Predictions of a model fitted to DFT for real and hypothetical materials.

We ran ML-HSE06 on the (101̄) facet of monoclinic barium arsenide (Ba₂As₃) (space group P2₁/c) (from the bulk band edges) and found that its valence band maximum below the vacuum level is 3.52 eV. When the orthorhombic intermetallic Mg₃IrBi(001) surface (space group Pmma) is calculated with ML-r2SCAN, the surface energy σ is 0.48 J m⁻². We ran ML-r²SCAN on a learned potential's paths on V_Zn migration in tetragonal ordered Cd₀.₂Zn₀.₈Se (space group I4̄m2) (ion charge: 2, path: the easiest) and found that its barrier height for migration is 1.23 eV. We ran ML-HSE06 on the monoclinic B₆(PO₄)₂·H₂O(101̄) surface (space group C2/c) (from the bulk band edges) and found that its valence band maximum below the vacuum level is 7.21 eV. When triclinic GaMgGeSbN₄ (space group P1) is calculated with ML-PBEsol, the predicted VBM–CBM gap is 1.37 eV. We ran ML-r²SCAN+rVV10 on amorphous (HfO₂)₀.₇₆(ZrO₂)₀.₁₈(BaO)₀.₀₆ (remark: a learned potential made the glass) and found that its density (d) is 8.43 g/cm3. We ran ML-r2SCAN on hafnium dissolved at low concentration in cubic rhodium metal (space group Fm3̄m) and found that its dissolution energy from the elemental solute is -2.62 eV. We ran ML-r2SCAN on the SiGe (110)–TiNi interface and found that its interfacial energy γ is 0.03 J m⁻². We ran ML-r²SCAN+rVV10 with HSE06 band edges on Cmcm TiSi2(010) on P21/m In6S7(001) (remark: this method failed a lab check) and found that its Schottky barrier Φ_n is 0.05 eV. We ran ML-r²SCAN+rVV10 on amorphous Si52Al36Ti12 oxide (remark: a learned potential made the glass) and found that its density (d) is 2.62 g/cm3. We ran ML-r2SCAN on amorphous AlO₀.₈₇₉N₀.₄₁₄ (remark: a learned potential made the glass) and found that its formation energy is -2.44 eV per atom. When a two-layer Li₂Pt(OH)₆ slab is calculated with ML-r²SCAN+rVV10 (remark: this method failed a lab check), the work of separation is 0.720 J m⁻². We ran ML-r²SCAN+rVV10 on amorphous Fe₃₈S₆₂ (at.%) (remark: a learned potential made the glass) and found that its formation energy is -0.37 eV per atom. When triclinic Ga₂In₂Nb₄TaHf (space group P1̄) is calculated with ML-r2SCAN, the bulk modulus is 147 GPa. When Lu migration by the vacancy mechanism in LuVO4 (space group P2/c) (charge: 3, path: the easiest) is calculated with ML-r²SCAN on a learned potential's paths, the barrier height for migration is 2.57 eV. We ran ML-r²SCAN+U and PBEsol+U on orthorhombic vanadium chromium oxide (VCr₂O₅) (space group Pnma) and found that its high-frequency dielectric constant ε_∞ is 6.96. When strontium dissolved at low concentration in hexagonal tantalum metal (space group P6/mmm) is calculated with ML-r2SCAN, the dissolution energy from the elemental solute is 4.12 eV. We ran ML-DD-RSH-CAM on a substitutional C impurity at the O site in stillwellite-type LaSiBO₅ (space group P3₁) (remark: further charges may be stable) and found that its ε(0/1−) − E_v is 4.21 eV. When orthorhombic Be₅KNOF₁₂ (space group Pna2₁) is calculated with ML-HSE06+D3, the predicted VBM–CBM gap is 5.14 eV. When MgZnO (Mg content 6.25%)/In₀.₁₈₇₅Al₀.₅Ga₀.₃₁₂₅N on ZnO(0001) is calculated with ML-HSE06 + SOC (remark: this method failed a lab check), the valence band discontinuity ΔE_v (positive if higher in Mg₀.₀₆₂₅Zn₀.₉₃₇₅O) is 0.15 eV. When tetragonal WNa₅SbSe₂S₆ (space group I4̄) is calculated with ML-r2SCAN, the predicted VBM–CBM gap is 1.90 eV. When amorphous (SiO₂)₀.₅₇₁(Al₂O₃)₀.₂₁₄(P₂O₅)₀.₁₆₄(Na₂O)₀.₀₅ is calculated with ML-r²SCAN+rVV10 (remark: a learned potential made the glass), the formation energy is -2.86 eV per atom. When monoclinic ordered Cs₀.₂₅Rb₀.₅K₀.₂₅I (space group P2/m) is calculated with ML-r²SCAN+rVV10, the formation energy is -1.70 eV per atom. We ran ML-HSE06 on amorphous La₀.₅₄Si₀.₄₆O₀.₈₆₅N₀.₅₇₇ (remark: a learned potential made the glass) and found that its predicted energy gap including band tails is 3.89 eV.